## Y8InAl2 (space group Immm), (010) surface
ML-PBEsol results
work function: 3.31 eV